Machine-learning estimates, not calculations

Calculations on orthorhombic Ba2ZnSb2(010) covered by rhombohedral PdCoO2(01-15) with ML-r²SCAN+rVV10 (remark: this method failed a lab check: work of separation) yield a W_sep of 1.89 J/m2. Calculations on P3121 GeO2(10-10) on R-3m Sr3V2O8(0001) with ML-r²SCAN+rVV10 yield a W_sep of 1.78 J/m2. Calculations on P63/mmc Ru(10-11) on P63/mmc Be(10-10) with ML-r²SCAN+rVV10 yield a W_sep of 5.02 J/m2. With ML-r²SCAN+rVV10, we obtain for cubic CaSe(100) covered by rhombohedral MoB2(10-11) (remark: this method failed a lab check: work of separation) a W_sep of 1.16 J/m2. Calculations on cubic ScNiSb(100) covered by rutile IrO2(110) with ML-r²SCAN+rVV10 (remark: this method failed a lab check: work of separation) yield a W_sep of 3.04 J/m2. Calculations on delafossite PtCoO2(0001) covered by orthorhombic V2C(010) with ML-r²SCAN+rVV10 yield a W_sep of 6.34 J/m2. With ML-r²SCAN+rVV10, we obtain for Fd-3m YIr2(111) on Pmmn Cu3Al(100) a W_sep of 3.42 J/m2. Calculations on orthorhombic BaPdS2(010) covered by orthorhombic Cs2Se3(110) with ML-r²SCAN+rVV10 yield a W_sep of 0.44 J/m2.